Estimated by a model fitted to DFT

estimated r2SCAN+rVV10 gives Co2Al9(011) covered by Mg(10-11) a work of separation of 1.89 J/m².

estimated r2SCAN+rVV10 predicts that Na2Te(111) covered by SnS2(0001) has a work of separation of 0.28 J/m².

estimated r2SCAN+rVV10 predicts that Sr2In2O5(100) covered by ScRh3(100) (remark: this method failed a lab check: work of separation) has a work of separation of 2.82 J/m².

estimated r2SCAN+rVV10 predicts that CuPd(110) in contact with Nb2C(01−11) (remark: this method has passed no lab check, and failed one on pairs that react) has a work of separation of 3.6 J/m².

estimated r2SCAN+rVV10 gives Li(110) on MgF2(101) (rutile structure) (remark: this method failed a lab check: a work of adhesion's change between two substrates) a work of separation of 0.74 J/m².

estimated r2SCAN+rVV10 gives Ba3SnO(110) covered by HfB12(110) a work of separation of 2.07 J/m².

estimated r2SCAN+rVV10 gives Au(111) covered by Ir(100) a work of separation of 3.39 J/m².

estimated r2SCAN+rVV10 gives FeSn(20-21) covered by Ca(111) a work of separation of 1.87 J/m².

estimated r2SCAN+rVV10 gives WSe2(0001) covered by Mo2B(211) (remark: this method failed a lab check: work of separation) a work of separation of 0.91 J/m².

estimated r2SCAN+rVV10 predicts that P63/mmc CuS(0001) on Cmcm CaAg(001) has a work of separation of 2.17 J/m².

estimated r2SCAN+rVV10 gives Ta2B(211) covered by MnAl(201) a work of separation of 3.89 J/m².

estimated r2SCAN+rVV10 gives ZnTe(110) covered by Ni2Ge(001) (remark: this method failed a lab check: work of separation) a work of separation of 1.57 J/m².

estimated r2SCAN+rVV10 gives P63/mmc Ti(10-10) on Pm-3m TbZn(110) a work of separation of 3.11 J/m².

estimated r2SCAN+rVV10 predicts that KH(110) covered by KO(110) has a work of separation of 0.43 J/m².

estimated r2SCAN+rVV10 gives HfSiS(001) covered by HgIn(10-14) a work of separation of 0.49 J/m².

estimated r2SCAN+rVV10 predicts that I41md TaP(101) on Fm-3m GeTe(100) (remark: this method failed a lab check: work of separation) has a work of separation of 1.71 J/m².

estimated r2SCAN+rVV10 gives ZnSe(100) covered by NdS2(100) a work of separation of 0.92 J/m².

estimated r2SCAN+rVV10 predicts that Tm(0001) covered by Sr(10-10) has a work of separation of 1.44 J/m².

estimated r2SCAN+rVV10 gives hexagonal ZnS(10-10) covered by ε-GaSe(0001) a work of separation of 0.26 J/m².

estimated r2SCAN+rVV10 predicts that Cmcm ScGe(111) on Pna21 CdP2(100) (remark: this method failed a lab check: work of separation) has a work of separation of 1.03 J/m².

estimated r2SCAN+rVV10 gives Ta2Ni(211) covered by fcc Co(111) a work of separation of 4.85 J/m².

estimated r2SCAN+rVV10 predicts that TmTl(111) covered by Ti(10-10) has a work of separation of 2.87 J/m².

estimated r2SCAN+rVV10 predicts that Ba3As2O8(0001) covered by CuAu3(110) (remark: this method failed a lab check: work of separation) has a work of separation of 0.71 J/m².

estimated r2SCAN+rVV10 gives HgIn(11-20) covered by Cu(111) a work of separation of 1.95 J/m².